Estimated by a model fitted to DFT

Crystal & System & Method & Remark & Result \\
\hline
ceria (CeO$_2$) & $\mathrm{Al_{Ce}}$–$\mathrm{Ni_{Ce}}$ pair & surrogate HSE06 hybrid DFT & shallow levels aren't counted & transition level ε(-2/-3) measured down from the CBM 1.89 eV \\
rhombohedral AlLaO$_3$ & $\mathrm{B_{La}}$–$\mathrm{Sc_{Al}}$ pair & ML-estimated HSE06 hybrid DFT & shallow levels aren't counted & transition level ε(+3/+2) measured down from the CBM 5.23 eV \\